Predictions of a model fitted to DFT for materials that may not exist (not calculations)

non-crystalline tellurium-sulfur (91 at.% Te and 9 at.% S) / ML-r²SCAN+rVV10 (remark: a learned potential made the glass) / energy of formation 0.13 eV per atom
non-crystalline Y₃₃.₉Hf₅.₁O₆₁ / ML-r²SCAN+rVV10 (remark: a learned potential made the glass) / energy of formation -3.77 eV per atom
non-crystalline Mg₂₀Zr₁₁.₂Hf₈.₈O₆₀ / ML-r²SCAN+rVV10 (remark: a learned potential made the glass) / energy of formation -3.37 eV per atom
non-crystalline germanium-silicon-antimony-selenium (18 at.% Ge, 26 at.% Si, 12 at.% Sb and 44 at.% Se) / ML-r²SCAN+rVV10 (remark: a learned potential made the glass) / energy of formation -0.15 eV per atom
amorphous P39C36Zr25 / ML-r2SCAN (remark: a learned potential made the glass) / energy of formation -0.42 eV per atom
non-crystalline Al₃₄.₄Zn₉.₁O₄₈N₈.₅ / ML-r²SCAN+rVV10 (remark: a learned potential made the glass) / energy of formation -2.64 eV per atom
amorphous Ti45La35Nb20 oxide / ML-r²SCAN+rVV10 (remark: a learned potential made the glass) / energy of formation -3.44 eV per atom
non-crystalline Pb₁₇.₄Nb₉.₆Zr₇Ta₃O₆₃ / ML-r²SCAN+rVV10 (remark: a learned potential made the glass) / energy of formation -2.53 eV per atom